Machine-learning estimates, not calculations

* HfO2 (space group Pca21), Br_O substitutional defect adjacent to a vacant Hf site: estimated HSE06 binding energy at E_F = mid-gap 2.77 eV